Surrogate-model predictions

crystal; method; remark; work of separation W_sep [J/m^2]
Ag2F(10-10) with a NbAu2(11-20) overlayer; estimated r2SCAN+rVV10; -; 2.3
Au(100) with a CuAl2(110) overlayer; estimated r2SCAN+rVV10; -; 2.95
Fe3Al2Si4(001) with a Pt3Ge2(001) overlayer; estimated r2SCAN+rVV10; -; 3.21
AlP(110) with a NaLuS2(10-14) overlayer; estimated r2SCAN+rVV10; -; 0.86
MgMoN2(0001) with a LaB6(111) overlayer; estimated r2SCAN+rVV10; this method failed a lab check: work of separation; 1.93
Rb2SnCl6(100) with a Mo5Ge3(100) overlayer; estimated r2SCAN+rVV10; this method failed a lab check: work of separation; 0.63
Sr3Ti2O7(001) with a ZrSe3(001) overlayer; estimated r2SCAN+rVV10; -; 0.41
CrO2(100) with a ZrB2(10-11) overlayer; estimated r2SCAN+rVV10; -; 2.93
MgSb2O6(001) with an AuSn4(110) overlayer; estimated r2SCAN+rVV10; this method failed a lab check: work of separation; 2.16
RbTbS2(10-14) with a PbCl2(101) overlayer; estimated r2SCAN+rVV10; -; 0.49
Pm-3m MgPd(111) on Pm-3n Nb3Sn(100); estimated r2SCAN+rVV10; -; 3.39
Pm-3m TbMg(110) on Cmc21 Si2N2O(110); estimated r2SCAN+rVV10; this method failed a lab check: work of separation; 2.62
MgF2(100) with a Rh(110) overlayer; estimated r2SCAN+rVV10; this method failed a lab check: work of separation; 0.5
PdCu3(100) with a Ta2C(0001) overlayer; estimated r2SCAN+rVV10; -; 4.8
Sc2C(0001) with an AlB2(10-11) overlayer; estimated r2SCAN+rVV10; -; 3.16
RbTmO2(10-14) with a Cu(111) overlayer; estimated r2SCAN+rVV10; this method failed a lab check: work of separation; 0.85
ScAs(100) with a CuSe2(101) overlayer; estimated r2SCAN+rVV10; -; 0.69
RbO(011) with a Ti5Si3(10-10) overlayer; estimated r2SCAN+rVV10; this method failed a lab check: work of separation; 0.54
ZnGeP2(100) with a HfH2(101) overlayer; estimated r2SCAN+rVV10; this method failed a lab check: work of separation; 1.73
Cu2GeSe3(010) with a Rb2Se(110) overlayer; estimated r2SCAN+rVV10; -; 0.64
Na3Sb(0001) with a Te2O5(001) overlayer; estimated r2SCAN+rVV10; -; 1.47
P21/c Sr2B2O5(101) on P3221 SiO2(10-10); estimated r2SCAN+rVV10; -; 0.93
Li3Sb(111) with a K2SiF6(111) overlayer; estimated r2SCAN+rVV10; -; 0.38
CoSi2(110) with an Os(10-10) overlayer; estimated r2SCAN+rVV10; -; 5.17